These calculated values have been blurred a little, so none is exact

{"formula": "AlN", "case": "Li_Al–Ti_Al center", "xc": "approximate HSE06", "binding energy ((Li_Al-Ti_Al)¹⁺ from Li_Al⁰ + Ti_Al¹⁺, positive = bound) [eV]": 0.56}
{"formula": "GaN", "case": "Cd_Ga–Fe_Ga center", "xc": "approximate HSE06", "binding energy ((Cd_Ga-Fe_Ga)¹⁺ from Cd_Ga¹⁺ + Fe_Ga⁰, positive = bound) [eV]": 0.67}
{"formula": "alpha-quartz SiO₂", "case": "B_Si–Hᵢ center", "xc": "approximate HSE06", "remark": "B_Si–H_i(-2) is lower with its parts further apart; the host may rearrange around B_Si–H_i(-2)", "binding energy (Fermi energy at the conduction band edge, positive = bound) [eV]": -1.25}
{"formula": "monoclinic HfO₂", "sg": "P2₁/c, #14", "case": "N_O–S_O center", "xc": "approximate HSE06", "remark": "the host may rearrange around N_O–S_O(+3); a level of N_O–S_O may be missing", "binding energy ((N_O-S_O)³⁺ from N_O¹⁺ + S_O²⁺, positive = bound) [eV]": 2.23}